Values estimated by a neural network for possibly hypothetical materials (not simulated directly).

Compound	Symmetry	Case	Functional	Remark	E_f(q = -1, EF = E_VBM) [eV]
MgZrN2	I41/amd	Li on Mg's site, in the growth that favours it most	ML-r2SCAN with HSE06 band edges	further charges may be stable	1.93
trigonal Sr₂Zn₂O₂SeS	P3m1	N-for-O substitution (N_O), under the most favorable growth conditions for the defect	ML-r2SCAN with HSE06 band edges	further charges may be stable	4.75
monoclinic Cu₂In₂Se₃S	C2	Mg-for-In substitution (Mg_In), under the most favorable growth conditions for the defect	ML-r2SCAN with HSE06 band edges	further charges may be stable	0.92
AgAlTeSe	I212121	Si on Al's site, in the growth that favours it most	ML-r2SCAN+rVV10 with HSE06 band edges	further charges may be stable	3.22
tetragonal AgAl₃As₂S₂	P4̄m2	interstitial H atom (Hᵢ), under the most favorable growth conditions for the defect	ML-r2SCAN with HSE06 band edges	further charges may be stable	2.99
orthorhombic HgP₂	Pna2₁	S-for-P substitution (S_P), under the most favorable growth conditions for the defect	ML-r2SCAN with HSE06 band edges	further charges may be stable	2.78
orthorhombic YLaO₃	Pnma	Sn-for-La substitution (Sn_La), under the most favorable growth conditions for the defect	ML-r2SCAN with HSE06 band edges	further charges may be stable	4.90
rhombohedral RaSn(BO₃)₂	R3̄	Ra vacancy (V_Ra), under the most favorable growth conditions for the defect	ML-r2SCAN with HSE06 band edges	further charges may be stable	5.73
AgAlOS	Cc	interstitial H, in the growth that favours it most	ML-r2SCAN with HSE06 band edges	further charges may be stable	4.12
monoclinic GeSeS	P2₁/c	As-for-Ge substitution (As_Ge), under the most favorable growth conditions for the defect	ML-r2SCAN+rVV10 with HSE06 band edges	further charges may be stable	2.52
HgCd3Se4	Pmn21	interstitial H, in the growth that favours it most	ML-r2SCAN+rVV10 with HSE06 band edges	further charges may be stable	3.33
orthorhombic BaY₂O₄	Pnma	interstitial H atom (Hᵢ), under the most favorable growth conditions for the defect	ML-r2SCAN with HSE06 band edges	further charges may be stable	5.42